Machine-learning estimates, not calculations

Calculations on Cmcm BaPd(010) on P63/mmc Tc(10-11) with estimated r²SCAN+rVV10 yield an interfacial work of separation of 2.09 J/m^2.

With estimated r²SCAN+rVV10, we obtain for the MgWO4 (010)–Zr (0001) interface (remark: this method failed a lab check: a work of adhesion's change between two substrates) an interfacial work of separation of 2.32 J/m^2.

Calculations on the HfSiO4 (101)–Ru (0001) interface with estimated r²SCAN+rVV10 (remark: this method failed a lab check: a work of adhesion's change between two substrates) yield an interfacial work of separation of 1.38 J/m^2.

Calculations on Ru (10-10) covered by Pd7Se4 (110) with estimated r²SCAN+rVV10 yield an interfacial work of separation of 3.39 J/m^2.

With estimated r²SCAN+rVV10, we obtain for Ni3P (110) covered by WSi2 (101) an interfacial work of separation of 3.29 J/m^2.

Calculations on MnS (100) covered by PmPo (100) with estimated r²SCAN+rVV10 (remark: this method failed a lab check: work of separation) yield an interfacial work of separation of 0.91 J/m^2.

Calculations on Cu3Al (021) covered by Na (100) with estimated r²SCAN+rVV10 yield an interfacial work of separation of 1.34 J/m^2.

Calculations on LaScO3 (001) covered by KTaO3 (110) with estimated r²SCAN+rVV10 yield an interfacial work of separation of 2.92 J/m^2.